# Properties predicted by machine learning for known or invented materials (not simulated directly)

With ML-r2SCAN, we obtain for LiSe2Y in #166 a shear modulus of 27.0 GPa. With ML-r2SCAN, we obtain for Hg6K2Sn in #164 a shear modulus of 6.4 GPa. With ML-r2SCAN+rVV10, we obtain for SiTiZr in #139 a shear modulus of 77 GPa. Calculations on MoPdTiZr in #216 with ML-r2SCAN yield a shear modulus of 62 GPa. Calculations on LaZr2CN2 in I4/mmm with ML-PBEsol yield a shear modulus of 123 GPa. With ML-r2SCAN, we obtain for LiTmZr2 in #26 a shear modulus of 29.5 GPa. With ML-r2SCAN+rVV10, we obtain for CaFSbSr in #129 a shear modulus of 23.1 GPa. Calculations on Ti5Rh4In in P4/mmm with ML-r2SCAN yield a shear modulus of 61 GPa. Calculations on RuRh2Al8 in Immm with ML-r2SCAN yield a shear modulus of 85 GPa. With ML-r2SCAN+D4, we obtain for Sc2Te in #194 a shear modulus of 40.9 GPa. With ML-r2SCAN+U, we obtain for Ba2O15Sr3Zn10 in #119 a shear modulus of 45.7 GPa. With ML-r2SCAN+rVV10, we obtain for CaBr2·2H2O in C2/m a shear modulus of 6.9 GPa. With ML-r2SCAN, we obtain for La3PdSn3 in #12 a shear modulus of 31.5 GPa. Calculations on FeO6Tl2 in #149 with ML-r2SCAN+U yield a shear modulus of 33.9 GPa. Calculations on Sc2RhSb in Cmcm with ML-r2SCAN yield a shear modulus of 36.6 GPa. With ML-r2SCAN, we obtain for CaGe2PdZn in #129 a shear modulus of 29.4 GPa.